| crystal | space group | system | theory | result |
|---|---|---|---|---|
| Ag9Si2O8(BrO3) | P1 | - | ML-TASK | predicted bandgap energy 0.2 eV |
| Ba3In2Sn2 | Immm | In and Sn on each other's sites, charge: 0 | ML-r2SCAN meta-GGA | ΔE for site exchange of a nearby atom pair 0.4 eV |
| C5H5CuN6O | P21/c | - | ML-r2SCAN meta-GGA | ε_∞ (r2SCAN) 3.6 |
| ML HfS2 contacted by Re (0001) | - | - | ML-r2SCAN+rVV10 | unrelaxed work of adhesion 1.4 J m-2 |